Calculated results with some random noise added

| Formula | Symmetry | System | Theory | [0 0 1] migration barrier [eV] |
|---|---|---|---|---|
| trigonal SiO2 (silica) | P3221 | Cu interstitial migration, α-quartz, q=+1 | approximate r2SCAN | 0.26 |